Estimates, from a fitted model

# ML-estimated band gap [electron volts]; ML-estimated formation enthalpy [eV atom⁻¹]; ML-estimated Debye characteristic temperature [K]; ML-estimated melting temperature [kelvin]
LiIn(SnSe3)2: 1.71 -0.64 187 949
ZnSb2Te4 (I-4, #82): 0.57 -0.24 169 784
Ti2FeTeO7: 2.10 -2.4 421 1287
Sb0.63Bi0.37SeI: 1.45 -0.31 134 753
TlSb0.95Ge0.05Se2: 0.99 -0.31 142 763
Rb2ZrI6: 2.17 -1.4 111 939
Tl0.9In0.73Sn0.27Se2: 1.63 -0.53 146 894
Tl4Pb0.95Sn0.05I6: 2.34 -0.64 99.3 654